Machine-learning estimates, not calculations

ML-predicted r2SCAN+rVV10 gives Pmmm KAuO2(010) on F-43m TiNiSn(110) an ideal work of separation (W_sep) of 0.35 J/m^2.

ML-predicted r2SCAN+rVV10 predicts that a NbO(100) (Pm-3m)/Fe3O4(111) (Fd-3m) junction has an ideal work of separation (W_sep) of 2.77 J/m^2.

ML-predicted r2SCAN+rVV10 predicts that a Ti3AlC(111) (Pm-3m)/VN(100) (Fm-3m) junction has an ideal work of separation (W_sep) of 3.44 J/m^2.

ML-predicted r2SCAN+rVV10 predicts that Cmcm Pd3S(001) on P63/mmc AuSn(10-11) has an ideal work of separation (W_sep) of 2.57 J/m^2.

ML-predicted r2SCAN+rVV10 gives a PdHg(111) (P4/mmm)/RbSmS2(10-11) (R-3m) junction (remark: this method failed a lab check: work of separation) an ideal work of separation (W_sep) of 0.84 J/m^2.

ML-predicted r2SCAN+rVV10 gives a Ca2Ge(001) (Pnma)/Ga4GeO8(001) (C2/m) junction an ideal work of separation (W_sep) of 1.69 J/m^2.

ML-predicted r2SCAN+rVV10 predicts that a PtAl(100) (P213)/LaH2(111) (Fm-3m) junction has an ideal work of separation (W_sep) of 2.21 J/m^2.

ML-predicted r2SCAN+rVV10 gives a Zr(10-10) (P63/mmc)/Th(110) (Fm-3m) junction an ideal work of separation (W_sep) of 2.63 J/m^2.